Values estimated by a neural network for real and hypothetical materials:

Calculations on the (01-11) surface of Y2O2Se in P-3m1 with ML-r²SCAN+rVV10 yield an ionization energy of 5.0 eV.
With ML-r²SCAN+rVV10, we obtain for Y<sub>2</sub>MnN<sub>2</sub> in Pnma, #62 a modulus of rigidity of 88 GPa.